Estimates from a network trained on simulations for materials that may not exist (not calculations).

formula & symmetry & functional & B_0 [GPa] \\
\hline
NaBa₅Ca₂MnMo₇O₃₂ & P4̄, no. 81 & ML-r2SCAN+rVV10 & 61 \\
MnCo₆Al₅ & Cmmm, no. 65 & ML-DFT (r2SCAN) & 181 \\
BaCu₂Ga₃ & R3m, no. 160 & ML-DFT (r2SCAN) & 68 \\
Ta₂ZnAg₃Rh₂ & P1̄, no. 2 & ML-r2SCAN+rVV10 & 165 \\
Ca₃La₆Mg₁₇Zn₁₄Cu₁₀ & P4/nmm, no. 129 & ML-DFT (r2SCAN) & 54 \\
Cu₂CdSrSe₂S₂ & C2, no. 5 & ML-r2SCAN+rVV10 & 59 \\
C₆H₄AgN₅ & P1̄, no. 2 & ML-r2SCAN+rVV10 & 21.3 \\
SrNb₃F₉ & P1̄, no. 2 & ML-DFT (r2SCAN) & 24.7 \\
Ca₃IrIn & Fmmm, no. 69 & ML-DFT (r2SCAN) & 41.5 \\
ThZnZr₃ & I4mm, no. 107 & ML-r2SCAN+rVV10 & 87 \\
Yb₂InGe₂ & R3m, no. 160 & ML-DFT (r2SCAN) & 57 \\
Rb₂Hf₃₁MgGe₂C₂₇ & F222, no. 22 & ML-DFT (r2SCAN) & 156 \\
PdAg2 & P63/mmc & ML-DFT (r2SCAN) & 128 \\
Cs₃Si₂Ni₆As₄ & C2, no. 5 & ML-r2SCAN+rVV10 & 43.0 \\
CaB₂C₁₆ & Cmmm, no. 65 & ML-DFT (r2SCAN) & 123 \\
Si₁₁H₁₆Cl₂CuBr₄ & P1̄, no. 2 & ML-r2SCAN+rVV10 & 10.9 \\